Rough figures, taken from calculations and perturbed at random

| compound | symmetry | case | theory | remark | result |
|---|---|---|---|---|---|
| zircon-type ZrSiO4 | - | 1NN complex of P occupying one Si site with one N atom in place of a host O atom | approximate HSE06 | the host may rearrange around N_O–P_Si(+3) | +3/+2 level relative to the VBM 0.95 eV |
| α-Al2O3 | R-3c | 1NN complex of substitutional N on the O site with a vacant Al site | approximate HSE06 | N_O–v_Al(-4) may not be converged; N_O–v_Al can rearrange into a lower defect; v_Al can rearrange into a lower defect | binding energy associated with N_O(-1) + v_Al(-3) → N_O–v_Al(-4) -1.32 eV |
| zinc-blende ZnTe | - | S(i)(-2) | approximate r2SCAN | - | migration enthalpy (in all three dimensions) 0.89 eV |
| HfZrO4 | Pc | diffusing Mg interstitials carrying total charge +2, ordered ferroelectric | approximate r2SCAN | - | migration barrier (along [1 0 0]) 2.04 eV |